Approximate values from a learned model for materials that may not exist (not calculations)

* Co<sub>9</sub>Ho<sub>2</sub>Sc<sub>2</sub>Zr (space group P4mm, #99): ML-DFT-r2SCAN (remark: 4f levels left out) estimated band gap 0.00 eV
* LaAuSb (space group Ia-3): ML-DFT-r2SCAN modulus of rigidity (G) 30.0 GPa